Values estimated by a neural network for known or invented materials (not calculations)

crystal  space group  system  functional  result
Sc6SbS5  C2/m  (310) surface  ML-RPBE  CO adsorption energy using the revised PBE functional of Hammer, Hansen and Nørskov -0.6 eV
gold zinc silicide Au8Zn2Si  #123  (113) face  ML-r2SCAN meta-GGA  NH3 adsorption energy (r2SCAN) -1.0 eV